Machine-learning estimates, not calculations

[estimated r²SCAN+rVV10] Na3OCl(100) grown on NaF(100): work per unit area to separate the interface into two free surfaces = 0.8 J m⁻²
[estimated r²SCAN+rVV10] Na(110) on KBr(110) (rock salt type) (remark: this method failed a lab check: a work of adhesion's change between two substrates): reversible work per unit area to separate the interface into two free surfaces = 0.2 J m⁻²
[estimated r²SCAN+rVV10] P63/mmc LiO(0001) on I4/mmm Ba4Sb2O(001): work per unit area to separate the interface into two free surfaces = 1.5 J m⁻²
[estimated r²SCAN+rVV10] Nb4O5(100) grown on TlSbTe2(10-14) (remark: this method failed a lab check: work of separation): work per unit area to separate the interface into two free surfaces = 2.1 J m⁻²
[estimated r²SCAN+rVV10] Ta2Ni(101) grown on NbIr(110): work per unit area to separate the interface into two free surfaces = 5.3 J m⁻²
[estimated r²SCAN+rVV10] Pnnm RuSb2(010) on P63mc AlN(10-10): work per unit area to separate the interface into two free surfaces = 1.3 J m⁻²
[estimated r²SCAN+rVV10] Fm-3m Cu(111) on Fm-3m CaSe(100) (remark: this method failed a lab check: work of separation): work per unit area to separate the interface into two free surfaces = 0.9 J m⁻²
[estimated r²SCAN+rVV10] P63/mmc VP(10-10) on I4/mcm SrS2(100) (remark: this method failed a lab check: work of separation): work per unit area to separate the interface into two free surfaces = 0.9 J m⁻²
[estimated r²SCAN+rVV10] Hf2Si(211) grown on Hf2Ge(211): work per unit area to separate the interface into two free surfaces = 3.9 J m⁻²
[estimated r²SCAN+rVV10] Hf(10-11) grown on Ta2C(0001): work per unit area to separate the interface into two free surfaces = 4.5 J m⁻²
[estimated r²SCAN+rVV10] Fd-3m ZrMo2(111) on Fm-3m LaMg3(111): work per unit area to separate the interface into two free surfaces = 3.6 J m⁻²
[estimated r²SCAN+rVV10] P63/m Nb3Se4(10-10) on R-3m PtCoO2(01-12): work per unit area to separate the interface into two free surfaces = 1.5 J m⁻²
[estimated r²SCAN+rVV10] P42/mnm RuO2(100) on Fm-3m LaTe(100): work per unit area to separate the interface into two free surfaces = 2.9 J m⁻²
[estimated r²SCAN+rVV10] Nb5Si3(100) grown on hexagonal GaN(10-10) (remark: this method failed a lab check: work of separation): work per unit area to separate the interface into two free surfaces = 2.7 J m⁻²
[estimated r²SCAN+rVV10] TiO(20-1) grown on KHoS2(10-14) (remark: this method failed a lab check: work of separation): work per unit area to separate the interface into two free surfaces = 1.2 J m⁻²
[estimated r²SCAN+rVV10] Fe(110) on Ti-terminated CaTiO3(010) (orthorhombic perovskite type) (remark: this method failed a lab check: a work of adhesion's change between two substrates): reversible work per unit area to separate the interface into two free surfaces = 2 J m⁻²